Surrogate-model predictions for possibly hypothetical materials (not simulated directly).

Q: What does ML-r2SCAN with HSE06 band edges give for the Zr₃In/InP(110) interface (remark: this method failed a lab check)?
A: The barrier height ΦBn is 0.26 eV.

Q: What does ML-r²SCAN give for Cd4 O5 Zn1 in I4̄?
A: The electron band mass is 0.109 m_e.

Q: What does ML-r2SCAN+rVV10 give for a (111̄)-oriented Gd1 Nd3 O12 S2 surface in Pm (remark: 4f levels left out)?
A: The ionization potential is 6.60 eV.

Q: What does ML-r2SCAN with HSE06 band edges give for the ErPt₃/α-Ga₂O₃(0001) interface (remark: this method failed a lab check; 4f levels left out)?
A: The barrier height ΦBn is 0.66 eV.

Q: What does ML-r2SCAN+rVV10 give for a (011̄2)-oriented Ge3 S1 Te2 surface in P3̄m1?
A: The specific surface energy is 0.32 J m⁻².

Task: estimate the ML-r²SCAN result for the CoSn₂/BP(110) interface.
Answer: interfacial energy σ 1.49 J m⁻²

Task: estimate the ML-HSE result for Eu3SnAs2F7 in R3m.
Answer: predicted bandgap energy 0.06 eV

Q: What does ML-r²SCAN give for potassium rhodizonate (KC₃O₃)?
A: The enthalpy of formation is -0.99 eV/atom.

Q: What does ML-r²SCAN give for the (112) surface of HgGeSe in Cmme?
A: The Ead of H using r²SCAN is 0.41 eV.

Q: What does ML-r2SCAN with HSE06 band edges give for the point defect Nb_Zr in Ruddlesden–Popper Ba₃Zr₂O₇ (remark: further charges may be stable)?
A: The charge-state transition level (0/-) referenced to the VBM is 4.44 eV.

Q: What does an ML model of a learned potential give for Ge₂₄Ga₁₈Te₅₀Se₈ glass?
A: The mass density is 5.17 g/cc.

Task: estimate the ML-r²SCAN result for C4 Sb1 Zr5 in P6₃/mmc.
Answer: predicted bandgap energy 0.00 eV

Task: estimate the ML-GGA-PBEsol result for a (010)-oriented Ga1 Nb1 surface in Cmcm.
Answer: work function Φ 4.47 eV

Task: estimate the ML-r²SCAN result for Fe1 O4 Sb1 in P3₁21.
Answer: high-frequency dielectric constant 3.54

Task: estimate the ML-r²SCAN result for amorphous Sb64Y30Sc6 oxide (remark: a learned potential made the glass).
Answer: ΔEf -2.39 eV/atom

Q: What does ML-r2SCAN+rVV10 with HSE06 band edges give for the Td-WTe₂/MoSSe monolayer (S side down) junction (remark: this method failed a lab check)?
A: The barrier height ΦBn is 0.33 eV.

Q: What does ML-r2SCAN+rVV10 give for Ag2Ge2RuS5 in P21?
A: The enthalpy of formation is -0.35 eV/atom.

Task: estimate the ML-r²SCAN result for Ag5Ti4Nb5SiO25 in P1.
Answer: enthalpy of formation -2.52 eV/atom

Q: What does ML-r²SCAN give for Al3 Ga1 Sc6 in P2₁/m?
A: The modulus of rigidity is 44.4 GPa.

Q: What does ML-r2SCAN+rVV10 give for the (021) surface of KSrI2Br in Cmcm?
A: The specific surface energy is 0.24 J m⁻².

Task: estimate the ML model of a dielectric-dependent hybrid+SOC result for β-Ga2O3/β-Al0.25Ga1.75O3 on β-Al0.5In0.25Ga1.25O3(001) (remark: this method failed a lab check).
Answer: conduction band offset Ec(β-Al₀.₂₅Ga₁.₇₅O₃) − Ec(β-Ga₂O₃) 0.18 eV

Q: What does ML-r²SCAN give for B1 Pt2 Rh4 Y2 in I4/mmm?
A: The enthalpy of formation is -0.89 eV/atom.

Task: estimate the ML-r²SCAN result for the (112) surface of Ru2PdAl3 in P4/mmm.
Answer: specific surface energy 2.30 J m⁻²

Q: What does ML-r²SCAN give for Co2 Zr1 in P6₃/mmc?
A: The unscreened plasma frequency is 2.58 eV.

Q: What does ML-r2SCAN+rVV10 give for InPO₄(112) (Cmcm) with a MgO(100) (Fm3̄m) overlayer (remark: this method failed a lab check)?
A: The ideal work of separation (W_sep) is 0.87 J m⁻².

Q: What does ML-r²SCAN give for Ca1 Ge2 Ni2 V7 in R3̄m?
A: The predicted bandgap energy is 0.00 eV.

Task: estimate the ML-r2SCAN+rVV10 result for P3121 BeF2(10-10) on Pca21 ZrO2(110) (remark: this method failed a lab check).
Answer: ideal work of separation (W_sep) 1.89 J m⁻²

Task: estimate the ML model of a dielectric-dependent hybrid+SOC result for SrSnO3/KTa0.5Nb0.5O3 on K0.5Ag0.5NbO3(001) (remark: this method failed a lab check).
Answer: conduction band offset Ec(KTa₀.₅Nb₀.₅O₃) − Ec(SrSnO₃) -0.71 eV

Task: estimate the ML-RPBE result for a (131)-oriented Ge2 Nd1 Rh1 surface in Cmcm.
Answer: O adsorption energy (RPBE) -0.82 eV

Task: estimate the ML-r2SCAN with HSE06 band edges result for Ga on Ge's site in GeSi7 in P-43m (in the growth that favours it most) (remark: further charges may be stable).
Answer: formation energy (EF = Eg/2) 0.51 eV

Q: What does ML-HSE06+SOC give for the Ga₀.₅In₀.₅As–AlSb₀.₅₆₂₅P₀.₄₃₇₅ heterointerface, pseudomorphic on InP(001) (remark: this method failed a lab check)?
A: The conduction band offset Ec(AlP₀.₄₃₇₅Sb₀.₅₆₂₅) − Ec(In₀.₅Ga₀.₅As) is 0.67 eV.

Q: What does ML-r²SCAN give for Na2Ga2O2SeS in Pm (remark: without LO-TO splitting)?
A: The highest optical phonon frequency at Γ is 757 cm^-1.